Estimated by a model fitted to DFT

baddeleyite-type HfO₂, Be at the Hf position neighboring the Cu interstitial by ML-HSE06 (remark: shallow levels aren't counted) → ε(0/-) − Ev 3.13 eV